Estimated by a model fitted to DFT

zinc-blende GaP, nearest-neighbour configuration of the Ga vacancy and an extra Mn atom between lattice sites by ML-predicted HSE06 → binding energy with the Fermi level at the conduction band's bottom 1.5 eV
rhombohedral LaAlO3, Na on La's site next to a vacancy of Al by ML-estimated HSE06 → binding energy, neutral complex from neutral partners 1.37 eV
wurtzite GaN, C occupying one N site in the first coordination shell of Ca occupying one Ga site by ML-predicted HSE06 → stabilization energy of the pair in C_N(+3) + Ca_Ga(+1) → C_N–Ca_Ga(+4) 3.26 eV
orthorhombic Si2N2O, nearest-neighbour configuration of Li on the Si sublattice and Lu substituting for Si by surrogate HSE06 (remark: shallow levels aren't counted) → energy of the -3/-4 transition above the valence band top 4.12 eV
tetragonal ZrO2, interstitially diffusing Ni in charge state +2 by ML-predicted r2SCAN → migration barrier 2.25 eV
Ga2O3 in C2/m, -5 state of substitutional Ag on the Ga sublattice diffusing with a Ga vacancy, β-phase by ML-estimated r2SCAN → migration barrier 1.94 eV
diamond (C), nearest-neighbor pair of a N_i interstitial and P replacing a C atom by estimated HSE06 → complex binding energy, P_C(0) + N_i(-1) → P_C–N_i(-1) 1.56 eV
θ-Al2O3, vacant Al site paired with a Cu interstitial by estimated HSE06 (remark: shallow levels aren't counted) → energy of the -1/-2 transition below the conduction band bottom 3.47 eV
rock-salt MgO, empty Mg lattice site paired with the Fe-on-Mg substitution at nearest-neighbour distance by ML-HSE06 → energy lowering upon pairing, Fe_Mg(+1) + v_Mg(-2) → Fe_Mg–v_Mg(-1) 1.09 eV
2H-MoS2 in P63/mmc, Zn_Mo substitution paired with interstitial lithium by ML-HSE06 → pair binding energy for a Fermi level at mid-gap 1.11 eV
zinc-blende InP in F-43m, B substituting for In paired with a Re atom occupying an In site by ML-predicted HSE06 → fixed-charge binding energy for B_In(0) + Re_In(0) → B_In–Re_In(0) -0.02 eV
Hf0.5Zr0.5O2 in hafnia's polar orthorhombic form, with Hf and Zr in alternate (001) planes, B on Hf's site next to Y on Zr's site by surrogate HSE06 → complex binding energy, B_Hf(-3) + Y_Zr(-1) → B_Hf–Y_Zr(-4) -0.15 eV
cubic CdTe, La_Cd-V_Te pair by estimated HSE06 → binding energy with pair and constituents neutral 0.51 eV
alpha-quartz SiO2, complex of the S-on-O substitution and Te substituting for O at nearest-neighbour separation by surrogate HSE06 → binding energy (positive if they attract) (S_O(0) + Te_O(0) → S_O–Te_O(0)) 0.39 eV
bixbyite In2O3, 1NN complex of one C atom in an interstitial position with the P_In substitutional defect by estimated HSE06 (remark: shallow levels aren't counted) → +1/0 ionization level above the VBM 2.37 eV
diamond cubic Si, interstitial Na next to interstitial Ni by ML-HSE06 → binding energy when E_F lies at the valence band's top 0.06 eV